Task: estimate the ML-r2SCAN result for triclinic Ni4Tl2Ir4Ca in P-1, #2.
Answer: estimated band gap 0.00 eV

Task: estimate the ML-r2SCAN result for a triclinic Tl3CsC4N4(010) slab in P-1, #2 (from the bulk band edges).
Answer: ionization potential 4.97 eV